Predictions of a model fitted to DFT for materials that may not exist.

ML-r²SCAN gives GaCuH2C2N4 [P1, No. 1] a compression modulus of 35.1 GPa.
ML-GGA-PBEsol gives GaSr3Si3 [C2/m, No. 12] a compression modulus of 47.4 GPa.
ML-GGA-PBEsol gives Sc5Si5N4 [P-3m1] a compression modulus of 147 GPa.
ML-r²SCAN gives BaNaN [P6_3/mmc, No. 194] a compression modulus of 41.7 GPa.
ML-r²SCAN predicts that AgPtPd3 [C2/m, No. 12] has a compression modulus of 177 GPa.
ML-r²SCAN gives Ca2RuF8 [C2/m] a compression modulus of 66 GPa.
ML-r²SCAN gives TiGe2O6 [C2/m, No. 12] a compression modulus of 190 GPa.
ML-r²SCAN gives SbTe5 [R-3m, No. 166] a compression modulus of 31.9 GPa.
ML-r²SCAN predicts that AuPtZr [Cmcm, No. 63] has a compression modulus of 180 GPa.
ML-GGA-PBEsol gives TaAl2PtZr3 [Fd-3m, No. 227] a compression modulus of 149 GPa.
ML-r²SCAN gives Sc12Ta6In [P4/mmm] a compression modulus of 79 GPa.
ML-r2SCAN+rVV10 predicts that Sr2MgSe3 [P3m1] has a compression modulus of 44.4 GPa.
ML-r²SCAN predicts that Gd2OS2 [Pnma, No. 62] has a compression modulus of 80 GPa.
ML-r2SCAN+U+rVV10 predicts that InNiBaO4 [Cc, No. 9] has a compression modulus of 114 GPa.
ML-r²SCAN predicts that Pd3Mn [P6_3/mmc, No. 194] has a compression modulus of 161 GPa.
ML-r²SCAN gives Cr4La3As4O2 [I4/mmm, No. 139] a compression modulus of 83 GPa.